Output of a DFT surrogate.

With ML-HSE06, we obtain for the (111) surface of Ni2HfO4 (Fd-3m) (from the bulk band edges) an electron affinity of 0.7 eV.
Calculations on Tb2Ni(SO4)2(OH)4 (P21/c, No. 14) (T/K = 300) with ML-r²SCAN yield a median phonon MFP for thermal transport of 20 nm.
Calculations on Sm2AlCuAg4F16 (P-1, No. 2) with ML-r²SCAN yield a v_l of 4.1 km/s.
Calculations on GeNiO3 (I4/m) with ML-HSE06 yield an estimated lowest direct bandgap of 4.0 eV.
Calculations on CdAlAsS (R3m, No. 160) (T/K = 300) with ML-r²SCAN yield a κ-weighted median phonon relaxation time of 46 ps.
With ML-r2SCAN+rVV10, we obtain for Hf(0001) on Al-ended LiAlO2(101) (γ-LiAlO2 structure) an interface distance d_int of 1.5 Å.
Calculations on P21/c Ca3WO6(001) on P63mc InN(11-20) with ML-r2SCAN+rVV10 yield an interfacial dipole energy of -1.7 eV.
With ML-r²SCAN, we obtain for ONi9Ge2 (P4/mmm, No. 123) a cohesive energy per atom with spin-orbit coupling (SOC) of 4.5 eV per atom.